| Formula | Functional | Remark | Result |
|---|---|---|---|
| Al0.5Ga0.5As0.625Sb0.375/Ga0.5Al0.5As heterostructure grown on InP(001) | ML-HSE06+SOC | this method failed a lab check | CBO (Al0.5Ga0.5As relative to Al0.5Ga0.5As0.625Sb0.375) -0.17 eV |
| Ga0.5625Al0.4375Sb/Ga0.875Al0.125Sb heterostructure grown on InAs(001) | ML-HSE06+SOC | this method failed a lab check | CBO (Al0.125Ga0.875Sb relative to Al0.4375Ga0.5625Sb) -0.26 eV |
| In0.625Al0.3125Ga0.0625As/In0.25Al0.75As0.5625Sb0.4375 heterostructure grown on In0.625Al0.375As(001) | ML-HSE06+SOC | this method failed a lab check | CBO (In0.25Al0.75As0.5625Sb0.4375 relative to In0.625Al0.3125Ga0.0625As) 0.77 eV |
| GaSb/In0.5Al0.5As0.875P0.125 on In0.25Ga0.75As(110) | ML-HSE06+SOC | this method failed a lab check | CBO (In0.5Al0.5As0.875P0.125 relative to GaSb) 0.07 eV |
| Zn0.125Mg0.875S/In0.5Al0.5As0.375P0.625 on AlP0.625Sb0.375(110) | ML-HSE06+SOC | this method failed a lab check | CBO (In0.5Al0.5As0.375P0.625 relative to Zn0.125Mg0.875S) -0.14 eV |
| In0.25Al0.375Ga0.375As/Zn0.4375Cd0.5625S0.4375Se0.5625 on ZnSe(001) | ML-HSE06+SOC | this method failed a lab check | CBO (Zn0.4375Cd0.5625S0.4375Se0.5625 relative to In0.25Al0.375Ga0.375As) -0.52 eV |
| MgSe/AlSb0.75As0.25 heterostructure grown on InAs(110) | ML-HSE06+SOC | this method failed a lab check | CBO (AlAs0.25Sb0.75 relative to MgSe) 0.35 eV |
| GaSb0.5625As0.4375/Ga0.5In0.5As heterostructure grown on GaSb(001) | ML-HSE06+SOC | this method failed a lab check | CBO (In0.5Ga0.5As relative to GaAs0.4375Sb0.5625) -0.37 eV |
| Zn0.8125Hg0.1875Se/Ga0.125In0.875As heterostructure grown on In0.375Ga0.625As(001) | ML-HSE06+SOC | this method failed a lab check | CBO (In0.875Ga0.125As relative to Hg0.1875Zn0.8125Se) -0.41 eV |
| Hg0.0625Mg0.9375S0.6875Se0.3125/Al0.25Ga0.75As on GaAs(001) | ML-HSE06+SOC | this method failed a lab check | CBO (Al0.25Ga0.75As relative to Hg0.0625Mg0.9375S0.6875Se0.3125) 0.08 eV |
| Ga0.6875In0.3125As/In0.5Al0.125Ga0.375Sb heterostructure grown on In0.375Al0.625As(110) | ML-HSE06+SOC | this method failed a lab check | CBO (In0.5Al0.125Ga0.375Sb relative to In0.3125Ga0.6875As) 0.40 eV |
| Ga0.0625Al0.9375As/Zn0.6875Mg0.3125S0.3125Se0.6875 heterostructure grown on GaAs(001) | ML-HSE06+SOC | this method failed a lab check | CBO (Zn0.6875Mg0.3125S0.3125Se0.6875 relative to Al0.9375Ga0.0625As) -0.12 eV |
| Sn0.125Ge0.875/Ge0.65625Si0.34375 heterostructure grown on Ge(001) | ML-HSE06+SOC | this method failed a lab check | CBO (Si0.34375Ge0.65625 relative to Ge0.875Sn0.125) -0.10 eV |
| InSb0.25As0.75/In0.5Al0.5P0.3125Sb0.6875 heterostructure grown on In0.75Al0.25As(110) | ML-HSE06+SOC | this method failed a lab check | CBO (In0.5Al0.5P0.3125Sb0.6875 relative to InAs0.75Sb0.25) 0.90 eV |
| ZnTe0.0625S0.9375/Ga0.3125Al0.6875As heterostructure grown on Ge(110) | ML-HSE06+SOC | this method failed a lab check | CBO (Al0.6875Ga0.3125As relative to ZnS0.9375Te0.0625) 0.40 eV |
| Si/Cd0.0625Zn0.9375Se heterostructure grown on Si0.25Ge0.75(001) | ML-HSE06+SOC | this method failed a lab check | CBO (Zn0.9375Cd0.0625Se relative to Si) 0.54 eV |
| Si0.6875Ge0.28125Sn0.03125/Ge0.25Si0.75 heterostructure grown on Si0.5Ge0.5(001) | ML-HSE06+SOC | this method failed a lab check | CBO (Si0.75Ge0.25 relative to Si0.6875Ge0.28125Sn0.03125) -0.10 eV |
| Al0.5Ga0.5As0.0625Sb0.9375/AlSb0.9375P0.0625 heterostructure grown on InP(001) | ML-HSE06+SOC | this method failed a lab check | CBO (AlP0.0625Sb0.9375 relative to Al0.5Ga0.5As0.0625Sb0.9375) -0.12 eV |
| In0.625Al0.375As0.5P0.5/Cd0.6875Mg0.3125S0.875Se0.125 on InP(001) | ML-HSE06+SOC | this method failed a lab check | CBO (Cd0.6875Mg0.3125S0.875Se0.125 relative to In0.625Al0.375As0.5P0.5) -0.25 eV |
| GaP0.1875As0.8125/Ga0.625In0.375P heterostructure grown on AlP(001) | ML-HSE06+SOC | this method failed a lab check | CBO (In0.375Ga0.625P relative to GaAs0.8125P0.1875) -0.06 eV |
| Al0.375In0.625As/In0.4375Al0.5625As0.5P0.5 heterostructure grown on GaP(001) | ML-HSE06+SOC | this method failed a lab check | CBO (In0.4375Al0.5625As0.5P0.5 relative to In0.625Al0.375As) 0.08 eV |
| In0.1875Al0.0625Ga0.75As/InP0.75As0.25 heterostructure grown on Al0.375Ga0.625As(001) | ML-HSE06+SOC | this method failed a lab check | CBO (InAs0.25P0.75 relative to In0.1875Al0.0625Ga0.75As) -0.13 eV |
| Zn0.375Mg0.625Se0.375Te0.625/AlSb0.8125As0.1875 heterostructure grown on InAs(110) | ML-HSE06+SOC | this method failed a lab check | CBO (AlAs0.1875Sb0.8125 relative to Zn0.375Mg0.625Se0.375Te0.625) 0.16 eV |
| In0.25Al0.5625Ga0.1875N/In0.25Al0.75N on GaN(0001) | ML-HSE06+SOC | this method failed a lab check | CBO (In0.25Al0.75N relative to In0.25Al0.5625Ga0.1875N) 0.16 eV |
| Ga0.0625In0.9375As/Mg0.875Zn0.125S heterostructure grown on In0.25Al0.75As(001) | ML-HSE06+SOC | this method failed a lab check | CBO (Zn0.125Mg0.875S relative to In0.9375Ga0.0625As) 1.23 eV |
| In0.75Ga0.25P/Ge on CdS(110) | ML-HSE06+SOC | this method failed a lab check | CBO (Ge relative to In0.75Ga0.25P) -0.27 eV |
| Hg0.5625Cd0.3125Mg0.125S0.375Se0.625/Ge on GaAs(110) | ML-HSE06+SOC | this method failed a lab check | CBO (Ge relative to Hg0.5625Cd0.3125Mg0.125S0.375Se0.625) 0.82 eV |
| MgSe/In0.5625Al0.4375P on InP(001) | ML-HSE06+SOC | this method failed a lab check | CBO (In0.5625Al0.4375P relative to MgSe) -0.32 eV |
| In0.0625Al0.9375Sb/In0.1875Al0.25Ga0.5625Sb on GaSb(001) | ML-HSE06+SOC | this method failed a lab check | CBO (In0.1875Al0.25Ga0.5625Sb relative to In0.0625Al0.9375Sb) -0.26 eV |
| In0.3125Al0.6875As0.6875P0.3125/In0.25Al0.0625Ga0.6875As heterostructure grown on In0.0625Ga0.9375As(001) | ML-HSE06+SOC | this method failed a lab check | CBO (In0.25Al0.0625Ga0.6875As relative to In0.3125Al0.6875As0.6875P0.3125) -0.41 eV |
| Ga0.75In0.25As/Ge heterostructure grown on GaAs(001) | ML-HSE06+SOC | this method failed a lab check | CBO (Ge relative to In0.25Ga0.75As) 0.22 eV |
| Cd0.5625Zn0.4375Se/Ga0.25Al0.75Sb heterostructure grown on Cd0.375Mg0.625S0.125Se0.6875Te0.1875(001) | ML-HSE06+SOC | this method failed a lab check | CBO (Al0.75Ga0.25Sb relative to Zn0.4375Cd0.5625Se) 0.99 eV |